Machine-learning estimates, not calculations

surrogate r²SCAN+rVV10 predicts that Tl2PtCl6(110) (Fm-3m) covered by BaTiO3(110) (P4mm) has a work per unit area to separate the interface into two free surfaces of 0.39 J m-2. surrogate r²SCAN+rVV10 gives CaCN2(01-12) (R-3m) covered by Pt2Si3(0001) (P6_3/mmc) (remark: this method failed a lab check: work of separation) a work per unit area to separate the interface into two free surfaces of 0.77 J m-2. surrogate r²SCAN+rVV10 predicts that Er2O2Se(01-11) (P-3m1) covered by ThGe(100) (Fm-3m) (remark: this method failed a lab check: work of separation) has a work per unit area to separate the interface into two free surfaces of 1.1 J m-2. surrogate r²SCAN+rVV10 predicts that Im-3m Fe(100) on I4/mmm Ba2PbO4(110) (remark: this method failed a lab check: work of separation) has a work per unit area to separate the interface into two free surfaces of 2.26 J m-2. surrogate r²SCAN+rVV10 predicts that ZrAl3(001) (I4/mmm) covered by MnPt(101) (P4/mmm) has a work per unit area to separate the interface into two free surfaces of 3.45 J m-2. surrogate r²SCAN+rVV10 gives PdCoO2(01-12) (R-3m) covered by TaN(10-11) (P-6m2) a work per unit area to separate the interface into two free surfaces of 3.9 J m-2. surrogate r²SCAN+rVV10 predicts that La(111) on KCl(110) (rock salt structure) (remark: this method failed a lab check: a work of adhesion's change between two substrates) has a reversible work per unit area to separate the interface into two free surfaces of 0.66 J m-2. surrogate r²SCAN+rVV10 gives ZnO(10-10) (P6_3mc) covered by La2BiO2(101) (I4/mmm) (remark: this method failed a lab check: work of separation) a work per unit area to separate the interface into two free surfaces of 1.21 J m-2. surrogate r²SCAN+rVV10 predicts that Co(0001)/Ta2C(0001) (remark: this method has passed no lab check, and failed one on pairs that react) has a reversible work per unit area to separate the interface into two free surfaces of 5.59 J m-2. surrogate r²SCAN+rVV10 predicts that Fm-3m LaTe(100) on P63/mmc Ru2B3(10-12) has a work per unit area to separate the interface into two free surfaces of 2.53 J m-2. surrogate r²SCAN+rVV10 predicts that AlInN2(100) (Pmc2_1) [wurtzite (11-20)] covered by Fe(110) (Im-3m) (remark: this method failed a lab check: work of separation) has a work per unit area to separate the interface into two free surfaces of 2.32 J m-2. surrogate r²SCAN+rVV10 predicts that Tl(10-10) (P6_3/mmc) covered by Cu3Sn(100) (Pmmn) has a work per unit area to separate the interface into two free surfaces of 1.29 J m-2. surrogate r²SCAN+rVV10 gives AgMg(110) on HfO2(100) (polar orthorhombic hafnia structure) (remark: this method failed a lab check: a work of adhesion's change between two substrates) a reversible work per unit area to separate the interface into two free surfaces of 1.02 J m-2. surrogate r²SCAN+rVV10 gives TiH2(101) (I4/mmm) covered by YSi2(001) (I4_1/amd) a work per unit area to separate the interface into two free surfaces of 2.03 J m-2. surrogate r²SCAN+rVV10 gives KAgO(101) (I4/mmm) covered by GaF3(0001) (R-3c) a work per unit area to separate the interface into two free surfaces of 1.05 J m-2. surrogate r²SCAN+rVV10 gives R-3m HgIn(01-12) on P4/mmm K2PtCl4(001) (remark: this method failed a lab check: work of separation) a work per unit area to separate the interface into two free surfaces of 0.27 J m-2.